Predictions of a model fitted to DFT for known or invented materials (not first-principles results).

[ML-r²SCAN+U] LiMnPaO5 [C2/c]: B_0 = 121 GPa
[ML-hybrid DFT (HSE06)] LiAgIn2S4 [I-4], In vacancy (remark: further charges may be stable): acceptor ionization energy (0/-1) = 1.13 eV
[ML-r²SCAN+U] ZnTeO4 [Cmmm] (remark: without LO-TO splitting): highest optical phonon frequency at Γ = 783 cm⁻¹
[ML-hybrid DFT (HSE06)] AuGa(SO4)2 [Pbcm]: estimated band gap = 4.31 eV
[ML-r²SCAN+rVV10] Bi2SiS4 [R-3m], (0001) facet: E_surf = 0.13 J/m^2
[ML-r²SCAN and r²SCAN+rVV10] ordered Lu2Te0.6Se0.4S2 [R-3m]: ε_s = 13.1
[ML-r²SCAN+rVV10 with HSE06 band edges] HfO2(001) (tetragonal zirconia type)–K(110) interface: φ_Bn = 0.85 eV
[ML-HSE06 + spin-orbit coupling] InAs/In0.375Al0.625Sb heterostructure on In0.25Al0.75Sb(001) (remark: this method failed a lab check): ΔE_c (In0.375Al0.625Sb relative to InAs) = 1.47 eV